ZrSiTe/monolayer ZrNCl junction | ML-r2SCAN+rVV10 | unrelaxed W$_{sep}$: 0.2 J/m^2
sillenite Bi$_{25}$FeO$_{40}$ (space group P23, cubic) | ML-r2SCAN+U and HSE06 | high-frequency dielectric constant ε$_∞$: 5.6